Surrogate-model predictions for possibly hypothetical materials (not first-principles results)

With ML-r²SCAN+rVV10, we obtain for copper(110) (Fm-3m)/thallium(10-11) (P6_3/mmc) (remark: this method failed a lab check) a work of separation of 1.98 J/m².
With ML-HSE06, we obtain for amorphous Sb15Si10Se31S44 (remark: a learned potential made the glass) a predicted gap without tail states of 2.23 eV.
Calculations on H on S's site in NbS3 [P21/c] with ML-r²SCAN+rVV10 with HSE06 band edges (remark: further charges may be stable) yield a transition level above valence band (+1/0) of 0.40 eV.
Calculations on the (120) surface of Ag2CuSiO4 [I-4] (from the bulk band edges) with ML-r2SCAN yield an ionization potential of 5.81 eV.
With ML-r²SCAN+rVV10, we obtain for the (100) surface of Ba6Te5 [C2/m] a work function of 2.38 eV.
Calculations on NdZn3Ga16Sb2P18 [I-42d] with ML-r2SCAN yield a plasma frequency of 1.50 eV.
With ML-r2SCAN, we obtain for Ti4Sn(PO4)6 [R-3] a hole mass of 11.0 m_e.
With ML-HSE06 + spin-orbit coupling, we obtain for Hg0.6875Cd0.3125Te/MgTe on CdTe(001) (remark: this method failed a lab check) an electron barrier from the first layer into the second of 1.72 eV.
Calculations on a (20-1) slab of CuP2O6 [C2/c] with ML-r2SCAN yield an ionization potential of 7.91 eV.
With ML-RPBE, we obtain for a (110) slab of Ta4AuC [P4/mcc] an adsorption energy of H by RPBE of -0.87 eV.
Calculations on Ca3NbO6 [P2_1/c] with ML-r²SCAN+rVV10 yield a plasma frequency of 0.68 eV.
Calculations on AsLaS3 [Ima2] with ML-r²SCAN+rVV10 (remark: without LO-TO splitting) yield a top optical phonon of 385 cm⁻¹.
With ML-r²SCAN+rVV10, we obtain for cobalt(0001) on a tellurium dioxide (101) (paratellurite structure) substrate (remark: this method failed a lab check) a work of separation of 1.19 J/m².
With ML-r2SCAN, we obtain for PbZr2GeO8 [Cm] an electronic permittivity of 5.12.
With ML-r2SCAN, we obtain for a (0001) slab of Y3InLiN [P6_3mc] a surface energy of 0.97 J/m².
Calculations on a-TaHfON (34.1 at.% Ta, 2.6 at.% Hf, 9.5 at.% O and 53.9 at.% N) with ML-r²SCAN+rVV10 (remark: a learned potential made the glass) yield a formation energy of -1.60 eV/atom.
Calculations on MnCu8Ag3 [P-42m] with ML-r2SCAN yield a shear modulus of 43.6 GPa.
Calculations on a-Ge–Te–Se (21 at.% Ge, 61 at.% Te and 18 at.% Se) with ML-r²SCAN+D3 (remark: a learned potential made the glass) yield a formation energy of 0.02 eV/atom.
Calculations on WIr3 deposited on F-terminated diamond(110) with ML-r²SCAN with HSE06 band edges (remark: this method failed a lab check) yield an electron barrier of 1.17 eV.
With ML-r2SCAN, we obtain for SrCuTe2 [P4/nmm] an energy of formation of -0.98 eV per atom.
Calculations on amorphous AlTaO4 on monolayer MoS2 with ML-r²SCAN with hybrid band edges (remark: a learned potential made the glass; this method failed a lab check) yield an electron barrier of 1.60 eV.
With ML-r²SCAN+rVV10, we obtain for platinum(110) (Fm-3m)/zirconium disilicide (010) (Cmcm) (remark: this method failed a lab check) a work of separation of 5.38 J/m².
Calculations on amorphous silicon strontium oxide (Sr/(Si+Sr) = 0.16) with ML-r2SCAN (remark: a learned potential made the glass) yield a predicted gap with tail states of 4.38 eV.
With ML-r2SCAN, we obtain for AlTiSi2 [P21/c] an energy of formation of -0.38 eV per atom.
With ML-r²SCAN+rVV10 with HSE06 band edges, we obtain for magnesium germanium phosphide (001) (I-42d) contacted by lanthanum(100) (Fm-3m) (remark: this method failed a lab check) an electron barrier of 0.68 eV.
With ML-r2SCAN, we obtain for orthorhombic KCaF3 [Pnma] a mean electron mass of 0.56 electron masses.
With ML-r²SCAN+rVV10, we obtain for a-As–Sb–Te–S (16 at.% As, 47 at.% Sb, 31 at.% Te and 6 at.% S) (remark: a learned potential made the glass) a density of 5.74 g/cm³.
Calculations on K2MgSn2Se4 [P4_1] with ML-r²SCAN+rVV10 yield a hole mass of 0.93 m_e.
With ML-r2SCAN, we obtain for a (210) slab of BaAlO3 [Pm-3m] a work function of 4.62 eV.
With ML-r²SCAN+rVV10, we obtain for Ir(111) on NbC(001) (rock salt structure) (remark: this method failed a lab check) a work of separation of 3.54 J/m².
Calculations on a-AlHfTiON (29 at.% Al, 10.9 at.% Hf, 2.1 at.% Ti, 34.8 at.% O and 23.2 at.% N) with ML-r²SCAN+rVV10 (remark: a learned potential made the glass) yield a formation energy of -2.55 eV/atom.
Calculations on an amorphous SiO2/HfO2 stack with an oxide layer whose cations are 75% scandium and 25% cerium with ML-r2SCAN (remark: a learned potential made the glass; this method failed a lab check; the HfO2 is largely crystalline) yield a threshold shift of -0.304 V.